Surrogate-model predictions

With ML-predicted HSE06, we obtain for the Cu_Hf-Mg_Hf complex in monoclinic HfO2 a stabilization energy of the pair in Cu_Hf(0) + Mg_Hf(+1) → Cu_Hf–Mg_Hf(+1) of 0.99 eV.